Output of a DFT surrogate for materials that may not exist (not simulated directly)

We ran ML-r2SCAN+rVV10 on Si₃O₃(PO₄)₂ (P-42₁m, tetragonal) and found that its electron effective mass m* is 0.56 mₑ.
When RaPbCdO₂Br₂ (Cm, monoclinic) is calculated with ML-r2SCAN+rVV10, the electron effective mass m* is 0.77 mₑ.
We ran ML-r2SCAN+rVV10 on C₆H₁₁AlBr₂O (P-1, triclinic) and found that its electron effective mass m* is 2.71 mₑ.
When Cs₆Ni₃H₄F₈ (P4/nbm, tetragonal) is calculated with ML-r2SCAN, the electron effective mass m* is 10.4 mₑ.
When Ca₂AlGeN (P2₁/m, monoclinic) is calculated with ML-r2SCAN, the electron effective mass m* is 0.50 mₑ.
When MgSi₄Ge₂B₁₂ (P2/c, monoclinic) is calculated with ML-r2SCAN, the electron effective mass m* is 0.45 mₑ.
When Sc₃Ag₃TiS₈ (R-3m, rhombohedral) is calculated with ML-r2SCAN, the electron effective mass m* is 1.81 mₑ.
We ran ML-r2SCAN on Cs₂U₂W₂O₁₃ (P-1, triclinic) and found that its electron effective mass m* is 28 mₑ.
We ran ML-r2SCAN+U+rVV10 on Y₅W₄Mo₂O₂₆ (P-1, triclinic) and found that its electron effective mass m* is 16.3 mₑ.
We ran ML-r2SCAN on K₅H₃Mo₅O₁₄ (C2/m, monoclinic) and found that its electron effective mass m* is 3.3 mₑ.
When La₂GaAlO₆ (P2₁/c, monoclinic) is calculated with ML-r2SCAN, the electron effective mass m* is 1.12 mₑ.
We ran ML-r2SCAN+rVV10 on Ca₃Al₂MoO₇ (Pmma, orthorhombic) and found that its electron effective mass m* is 0.65 mₑ.
We ran ML-r2SCAN+rVV10 on NpPa₂Tl₃I₁₈ (Immm, orthorhombic) and found that its electron effective mass m* is 11.4 mₑ.
When C₆H₆YTc₄N₃ (P-1, triclinic) is calculated with ML-r2SCAN+rVV10, the electron effective mass m* is 3.1 mₑ.
When Nd₂Cu₂O₅ (I4mm, tetragonal) is calculated with ML-r2SCAN, the electron effective mass m* is 1.26 mₑ.
When C₄H₁₂Br₄PtS₂ (P2₁/c, monoclinic) is calculated with ML-r2SCAN+rVV10, the electron effective mass m* is 2.05 mₑ.
When Na4In2Ga2B2Se11 (I212121) is calculated with ML-r2SCAN+rVV10, the electron effective mass m* is 0.33 mₑ.
We ran ML-r2SCAN+U on RbCaVF₆ (C2/c, monoclinic) and found that its electron effective mass m* is 48 mₑ.
When Fe(NH₃)₂F₃ (C2/m, monoclinic) is calculated with ML-r2SCAN+U+rVV10, the electron effective mass m* is 26.3 mₑ.
We ran ML-r2SCAN+rVV10 on K₂Y₂HfSe₆ (C2/m, monoclinic) and found that its electron effective mass m* is 0.68 mₑ.
When RbPt₂IrSe₆ (P6₃/mcm, hexagonal) is calculated with ML-r2SCAN+rVV10, the electron effective mass m* is 0.71 mₑ.
When Dy₂Ga₂PoAuClO₉ (P-1, triclinic) is calculated with ML-r2SCAN+rVV10, the electron effective mass m* is 1.83 mₑ.
When Zn₂(TaO₄)(OB) (P4mm, tetragonal) is calculated with ML-r2SCAN, the electron effective mass m* is 0.64 mₑ.
When Zn4(P2S6)3 (C2/m) is calculated with ML-r2SCAN+rVV10, the electron effective mass m* is 1.87 mₑ.